Machine-learning estimates, not calculations

compound  method  remark  work of separation [J/m²]
Ta2C(01-11)/SrCuAs(0001) stack  ML-estimated r2SCAN+rVV10  this method failed a lab check: work of separation  0.95
Cu(111)/La2O2Se(01-11) stack  ML-estimated r2SCAN+rVV10  this method failed a lab check: work of separation  1
MoB2(01-12)/Sr2NI(0001) stack  ML-estimated r2SCAN+rVV10  this method failed a lab check: work of separation  0.64
RuAl(110)/Na(110) stack  ML-estimated r2SCAN+rVV10  -  1.45
C2/m BaBiO3(001) on P21/m V2O5(001)  ML-estimated r2SCAN+rVV10  -  0.68
Ni3B(010)/V(110) stack  ML-estimated r2SCAN+rVV10  -  5.67
Cu(111)/Hf2Ge(101) stack  ML-estimated r2SCAN+rVV10  -  3.2
YH2(111)/CrB4(001) stack  ML-estimated r2SCAN+rVV10  -  2.51
Fd-3m LiZn(100) on Pm-3m HfIr3(100)  ML-estimated r2SCAN+rVV10  -  3.87
TiRe(111)/hexagonal BN(0001) stack  ML-estimated r2SCAN+rVV10  this method failed a lab check: work of separation  0.9
Ti2N(210)/ScGe2(010) stack  ML-estimated r2SCAN+rVV10  -  3.48
Ta(110)/YB2(10−11) interface  ML-estimated r2SCAN+rVV10  this method has passed no lab check, and failed one on pairs that react  3.41
Pnma YF3(010) on Pm-3m RbHgF3(110)  ML-estimated r2SCAN+rVV10  -  0.98
Fm-3m PbTe(100) on P4/nmm BiOBr(001)  ML-estimated r2SCAN+rVV10  -  0.3
HoNiSb(110)/CuInO2(01-12) stack  ML-estimated r2SCAN+rVV10  -  1.87
Gd2BiO2(103)/ScSi(010) stack  ML-estimated r2SCAN+rVV10  -  1.54